Output of a DFT surrogate for known or invented materials (not calculations).

When the InAsP (37.5% P)–HgZnTe (50% Hg) heterointerface on InAs(001) is calculated with ML-HSE06+SOC (remark: this method failed a lab check), the valence band offset of InAs0.625P0.375 with respect to Hg0.5Zn0.5Te is -0.41 eV.